Predictions of a model fitted to DFT (not calculations):

formula; symmetry; method; ε_∞ (r2SCAN)
MgSi2Se5; C2/c; ML-r²SCAN; 5.4